Estimates, from a fitted model

For each compound: ML-estimated energy of formation [eV/atom]; ML-estimated shear modulus μ [GPa]; ML-estimated tensile modulus [GPa]; ML-estimated Debye temperature Θ_D [kelvin]; ML-estimated compression modulus [GPa]
BrPSr2 -1.8 22.1 54 250 33.8
HfCu2 -0.18 51 138 280 133
BiScTeCl4 -1.5 10.9 28.0 170 22.8
zirconium titanium sulfide ZrTi2S6 -1.5 26.8 65 310 42.5
CsNb6PbCl18 -1.6 14.5 37.2 200 27.5
KFeBr4 -1.2 5.3 13.9 130 12.1
AuO -0.02 22.4 58 180 82
ZrTi2O6 (C2/m) -3.4 78 212 600 171